Surrogate-model predictions

Within ML-estimated r2SCAN+rVV10, bcc Cs(110) with a cubic LaPd3(111) overlayer is found to have a work of separation per unit area of 0.8 J/m^2.
Fm-3m ZrN(100) on P63/mmc Re(10-11) was studied in ML-estimated r2SCAN+rVV10, where its work of separation per unit area equals 3.3 J/m^2.
Within ML-estimated r2SCAN+rVV10, P4/mmm TiAl(110) on Fm-3m LiF(100) (remark: this method failed a lab check: work of separation) is found to have a work of separation per unit area of 0.6 J/m^2.
tetragonal FeNi(100) with an A15 Nb3Au(110) overlayer was studied in ML-estimated r2SCAN+rVV10, where its work of separation per unit area equals 4.9 J/m^2.
P4/mmm TiAl(001) on Pnma CaZrO3(001) was studied in ML-estimated r2SCAN+rVV10 (remark: this method failed a lab check: work of separation), where its work of separation per unit area equals 2.3 J/m^2.
Within ML-estimated r2SCAN+rVV10, Fm-3m PtSn2(111) on P42/mnm Ti2N(110) is found to have a work of separation per unit area of 2.9 J/m^2.
Within ML-estimated r2SCAN+rVV10, hcp Lu(10-11) with a monoclinic Pt6Si5(001) overlayer is found to have a work of separation per unit area of 4.5 J/m^2.
I4/mcm Ta2Si(112) on P63/mmc Ti2AlN(0001) was studied in ML-estimated r2SCAN+rVV10, where its work of separation per unit area equals 4.7 J/m^2.